ML-DFT (PBEsol) predicts that cubic PdBe (211) [Pm-3m] has a surface formation energy of 2.08 J/m².

ML-HSE06 hybrid DFT predicts that monoclinic Cs3Yb(SO4)3 [Cc] has an ion-clamped dielectric constant of 2.35.

ML-HSE06 hybrid DFT gives hexagonal Rb2ThSi3O9 [P63/m] an ion-clamped dielectric constant of 2.58.

ML-HSE06+SOC gives the GaSb–GaSb0.9375As0.0625 heterointerface, coherently strained to (110)-oriented AlSb (remark: this method failed a lab check) a valence band lineup (GaSb measured from GaAs0.0625Sb0.9375) of 0.01 eV.